These calculated values have been blurred a little, so none is exact.

As for a Σ3(112) grain boundary in W with O at interstitial site 1, the grain boundary segregation energy per defect with approximate r²SCAN (Ansatz, on a learned potential's structure, mesh ang: 32) comes out at -1.4 eV.
Note that the approximate r²SCAN with hybrid band edges electron barrier height for the Nd<sub>0.6</sub>Hf<sub>0.4</sub>O<sub>1.7</sub>/GaN interface (remark: a learned potential made the glass; this method failed a lab check: barrier for electrons; 4f levels left out) is 1.7 eV.
In approximate r2SCAN meta-GGA, the E<sub>mig</sub> along [0 0 1] associated with Cl migration by the vacancy mechanism in GeO2 (P3121, α-quartz, on O's site, paired with a vacancy of O, charge +1) is 3.18 eV.
Entry for a (10-14) grain boundary in Ru (structure 2) with a vacancy at the tight site: approximate r²SCAN (VASP, on a learned potential's structure, cutoff ev: 450, mesh ang: 32, semicore: True) grain boundary segregation energy per defect = -2.09 eV.
For ScNi<sub>2</sub> (110) (Fd-3m)/LaAlO<sub>3</sub> (110) (Pm-3m) (remark: this method failed a lab check: work of separation), the approximate r²SCAN+rVV10 work of interfacial separation is about 1.96 J/m^2.
